Machine-learning estimates, not calculations

Formula; Method; Remark; Interfacial work of separation [J m⁻²]
CoPt (101)/MnAl (001) junction; surrogate r2SCAN+rVV10; -; 4.3
Pt₅Se₄ (001)/InS (010) junction; surrogate r2SCAN+rVV10; this method failed a lab check: work of separation; 0.7
WC (112̄0)/Nb₃Au (100) junction; surrogate r2SCAN+rVV10; -; 5.4
Co₂B (211)/Re (101̄0) junction; surrogate r2SCAN+rVV10; -; 5
C2/c Cu6Sn5(100) on Pm-3n Mo3Si(110); surrogate r2SCAN+rVV10; -; 3.8
monoclinic MoO₂ (010)/TiO (001) junction; surrogate r2SCAN+rVV10; -; 2.3
TaNi₂ (110)/OsP₂ (010) junction; surrogate r2SCAN+rVV10; this method failed a lab check: work of separation; 3.8
P63mc ZnO(11-20) on F-43m CuCl(100); surrogate r2SCAN+rVV10; -; 1.1